1. Sm-Rh-Ga compound Sm$_2$Rh$_{15}$Ga$_2$ (R$\bar{3}$m, #166), (0001) slab: ML-RPBE RPBE adsorption energy of H -0.6 eV
2. Ti5V3O (P63/mcm), (11-22) surface: ML-DFT-r2SCAN r²SCAN adsorption energy of F -3.0 eV
3. Hf-Ti-Sn-Bi compound HfTi$_6$SnBi$_2$ (Pm$\bar{3}$, #200), (211) slab: ML-RPBE E$_{ads}$ of CH$_3$ (RPBE) -0.2 eV
4. Sr-Mg-Ca compound SrMg$_2$Ca (Cmcm, #63), (010) slab: an ML model of the study of adsorption in HSE06 (starting from r2SCAN+rVV10's structures) ΔE$_{ads}$(CO) at the HSE06 level -1.1 eV